Learned estimates of DFT results (not first-principles results)

[ML-r2SCAN with HSE06's shift] amorphous Ga67Ge33 oxide (remark: a learned potential made the glass; this method failed a lab check): predicted Tauc gap = 3.6 eV
[ML-r2SCAN with HSE06's shift] melt-quenched amorphous La₂₄Li₄₃Se₃₃ (remark: a learned potential made the glass; this method failed a lab check): predicted Tauc gap = 2.6 eV
[ML-r2SCAN with HSE06's shift] melt-quenched amorphous Si₀.₇₇Ba₀.₁₆Al₀.₀₇O₁.₈₀₅ (remark: a learned potential made the glass; this method failed a lab check): predicted Tauc gap = 6.6 eV
[ML-r2SCAN with HSE06's shift] amorphous Ge57Te25Se18 (remark: a learned potential made the glass; this method failed a lab check): predicted Tauc gap = 0.4 eV
[ML-r2SCAN with HSE06's shift] melt-quenched amorphous Zr₀.₇₂Ta₀.₁₇Ti₀.₁₁O₂.₀₈₅ (remark: a learned potential made the glass; this method failed a lab check): predicted Tauc gap = 4.6 eV
[ML-r2SCAN with HSE06's shift] melt-quenched amorphous Sb₀.₅Se₀.₅ (remark: a learned potential made the glass; this method failed a lab check): predicted Tauc gap = 0.9 eV
[ML-r2SCAN with HSE06's shift] melt-quenched amorphous SiNbOxNy (Si:Nb = 60:40, O:N = 45:55) (remark: a learned potential made the glass; this method failed a lab check): predicted Tauc gap = 3.2 eV
[ML-r2SCAN with HSE06's shift] amorphous Zr59Bi29Ti12 oxide (remark: a learned potential made the glass; this method failed a lab check): predicted Tauc gap = 3.9 eV